{"compound": "SrAl2S4", "space_group": "#70", "system": "Sb_S center, Δμ at the growth limit of lowest defect ΔH_f", "method": "ML-r2SCAN with HSE06 band edges", "remark": "further charges may be stable", "formation energy with Fermi level at valence band top (charge 0) [eV]": 2.05}
{"compound": "BaCaSi2O6", "space_group": "Pmc21", "method": "ML-DFT-r2SCAN", "Debye temperature of the mean phonon frequency [K]": 833}